Predictions of a model fitted to DFT for real and hypothetical materials:

We ran ML-r²SCAN on YZrNbN3 (space group P2_1/m, monoclinic) and found that its bulk modulus is 227 GPa.

We ran ML-r2SCAN+U on La3Mn4InO16 (space group P212121) (at 300 K) and found that its isotopically pure κ_ph is 2.08 W/m·K.

When Nb(110) on top of SnO2(100) is calculated with ML-r2SCAN+rVV10 with HSE06 band edges, the n-SBH is -0.53 eV.

When a-SiO2/a-HfO2 (oxide layer: 75% Nb + 25% Lu) is calculated with ML-r²SCAN (remark: a learned potential made the glass; this method failed a lab check; the HfO2 is largely crystalline), the ΔV_th is -0.095 V.

When the (001) surface of TeMoS4 (space group Pm, monoclinic) is calculated with ML-rev-vdW-DF2, the surface formation energy is 0.13 J/m2.

We ran ML-G0W0 with spin-orbit coupling on Ag4B13As4P3 (space group R-3) and found that its estimated energy band gap is 1.62 eV.

When N on As's site in In4As3P (space group Pmm2) (in the growth that favours it most) is calculated with ML-r2SCAN+rVV10 with HSE06 band edges (remark: further charges may be stable), the formation energy with the Fermi level at midgap is 1.75 eV.

When Ba4Ni3Bi3 (space group P4/mbm, tetragonal) is calculated with ML-r2SCAN+rVV10, the E_form is -0.50 eV atom⁻¹.

We ran ML-r2SCAN+rVV10 on Ba3Sr3As4P2 (space group P-62m, hexagonal) and found that its hole effective mass is 0.78 m₀.

We ran ML-r2SCAN+rVV10 on the W(110)/monolayer ZrSe2 junction and found that its unrelaxed work of separation W_sep is 1.82 J/m2.

When Mo(110) on top of Li2O(111) is calculated with ML-r2SCAN+rVV10 with HSE06 band edges, the n-SBH is 4.78 eV.

When the (107) surface of Fe5Ni6Ge (space group Immm, orthorhombic) is calculated with ML-r²SCAN, the E_vac − E_F is 4.86 eV.

We ran ML-r2SCAN with HSE06 band edges on the point defect Cl_O in α-B6O (at the chemical potential limit most favorable to the defect) (remark: further charges may be stable) and found that its formation energy with the Fermi level at midgap is 2.40 eV.

We ran ML-r²SCAN on the (11-1) surface of Zn2Si2SbP3 (space group C2) and found that its ionization potential (IP) is 5.29 eV.

When CsKRbTlF6 (space group P-3m1, trigonal) is calculated with ML-r2SCAN+rVV10, the bulk modulus is 33.9 GPa.

When Ta5Mo3W2Au10 (space group I4mm, tetragonal) is calculated with ML-GGA-PBEsol, the modulus of rigidity (G) is 68 GPa.

When a Ba0.5Pb0.5Hf0.25Ge0.75O3/BaxSr1−xTiO3 (x = 0.5) heterostructure, coherently strained to (001)-oriented KTaO3 is calculated with an ML model of a dielectric-dependent hybrid+SOC (remark: this method failed a lab check), the valence band offset ΔE_v (positive if lower in Ba0.5Sr0.5TiO3) is 0.24 eV.

We ran ML-HSE06+SOC on GaP/ZnS0.25Te0.75 on GaSb(110) (remark: this method failed a lab check) and found that its conduction band offset ΔE_c (positive if lower in GaP) is 0.81 eV.

When O vacancy in K2Nd2IrO7 (space group R-3c) is calculated with ML-DD-RSH-CAM (remark: further charges may be stable; 4f levels left out), the charge-state transition level (0/+) referenced to the VBM is 2.50 eV.

We ran ML-r2SCAN with HSE06's shift on melt-quenched amorphous Si21.7Ge9.3Hf2.3O66.7 (remark: a learned potential made the glass; this method failed a lab check) and found that its estimated Tauc gap is 5.94 eV.

We ran ML-r2SCAN+U on the (111) surface of CdMnFe4O8 (space group F-43m) and found that its ionization potential (IP) is 4.57 eV.

We ran ML-HSE06 on a learned potential's paths on cadmium diffusing interstitially in HgCdTe2 (space group P-4m2, tetragonal) (ion charge: 2, path: the easiest) and found that its migration barrier E_m is 0.53 eV.

We ran ML-r²SCAN on Ba4Bi2O (space group I4mm, tetragonal) (remark: without LO-TO splitting) and found that its highest-frequency Γ mode without LO–TO splitting is 224 cm⁻¹.

When hexagonal CdSe(10-10) covered by cubic BaMoO3(111) is calculated with ML-r2SCAN+rVV10 with HSE06 band edges (remark: this method failed a lab check), the n-SBH is -0.20 eV.

When In0.5625Ga0.4375As/In0.875Ga0.125As0.5P0.5 on InP(001) is calculated with ML-HSE06+SOC (remark: this method failed a lab check), the conduction band offset ΔE_c (positive if lower in In0.5625Ga0.4375As) is 0.11 eV.

We ran ML-r2SCAN+rVV10 with HSE06 band edges on Pnma YAlO3(001) on P-4m2 Ga2AsP(112) [zincblende (110)], fit 2 and found that its valence band offset ΔE_v (positive if lower in Ga2AsP) is -3.51 eV.

We ran ML-r2SCAN+rVV10 on melt-quenched amorphous Al–La–Si–O–N (20.8 at.% Al, 10.4 at.% La, 10.4 at.% Si, 40.3 at.% O and 18.1 at.% N) (remark: a learned potential made the glass) and found that its volumetric mass density is 4.09 g cm⁻³.

We ran ML-r²SCAN on the (10-11) surface of B2SeS2 (space group R3, rhombohedral) (from the bulk band edges) and found that its ionization potential (IP) is 6.30 eV.

When amorphous SiO2/HfO2 with a mixed-oxide dipole layer (50% Yb, 50% V, 3.6×10¹⁴ cations/cm²) is calculated with ML-r²SCAN (remark: a learned potential made the glass; this method failed a lab check; the HfO2 is largely crystalline), the ΔV_th is -0.122 V.

When ReRu2OsRh4 (space group Amm2, orthorhombic) is calculated with ML-r²SCAN, the bulk modulus is 333 GPa.

When the neutral point defect v_La in La2Pt2Si (space group C2/c, monoclinic) (lanthanum chemical potential at its upper limit) is calculated with ML-r²SCAN, the energy of formation is 2.91 eV.

When the Pb(111)/monolayer GaS junction is calculated with ML-r2SCAN+rVV10 with HSE06 band edges (remark: this method failed a lab check), the n-SBH is 0.45 eV.